Predictions of a model fitted to DFT for real and hypothetical materials (not calculations):

1. HfFe3Ru4 in Pmmm, no. 47: ML-r²SCAN spin polarization P at the Fermi energy 3 %
2. ZnCo5Cu5Au in C2/m: ML-r²SCAN spin polarization P at the Fermi energy -37 %